Q: What does ML-DFT-HSE06 give for the (011) surface of YMgGaS4 (Imma) (from the bulk band edges)?
A: The ionization energy is 5.48 eV.

Task: estimate the ML-DFT-HSE06 result for the (100) facet of Sn2Zn3O7 (Cmc21, orthorhombic) (from the bulk band edges).
Answer: ionization energy 7.55 eV

Task: estimate the ML-r2SCAN+rVV10 result for the (100) surface of SrYAgTe2S (Cmcm) (from the bulk band edges).
Answer: ionization energy 4.64 eV

Task: estimate the ML-r2SCAN+U result for the (100) facet of LiGeHO3 (Pbca, orthorhombic) (from the bulk band edges).
Answer: ionization energy 7.49 eV

Task: estimate the ML-DFT-r2SCAN result for the (201) facet of Fe2MnCa2Se2OF4 (P-42m, tetragonal) (from the bulk band edges).
Answer: ionization energy 4.14 eV

Task: estimate the ML-r2SCAN+rVV10 result for the (101) surface of Ba4Hf3Se10 (I4/mmm) (from the bulk band edges).
Answer: ionization energy 4.78 eV

Task: estimate the ML-DFT-r2SCAN result for the (111) facet of SnSr3S4 (Cmmm, orthorhombic) (from the bulk band edges).
Answer: ionization energy 4.14 eV

Q: What does ML-DFT-r2SCAN give for the (11-20) facet of VCu3Te3Se (R3m, rhombohedral) (from the bulk band edges)?
A: The ionization energy is 4.37 eV.

Q: What does ML-DFT-r2SCAN give for the (10-14) facet of ZrFeO3 (R-3, rhombohedral) (from the bulk band edges)?
A: The ionization energy is 4.96 eV.

Task: estimate the ML-DFT-HSE06 result for the (001) facet of olivine-type Ca2GeS4 (from the bulk band edges).
Answer: ionization energy 6.61 eV

Task: estimate the ML-r2SCAN+U result for the (11-24) facet of VAlLiF6 (P-31c, trigonal) (from the bulk band edges).
Answer: ionization energy 4.84 eV

Task: estimate the ML-DFT-HSE06 result for the (211) surface of Ga4AsP3 (P-43m) (from the bulk band edges).
Answer: ionization energy 5.44 eV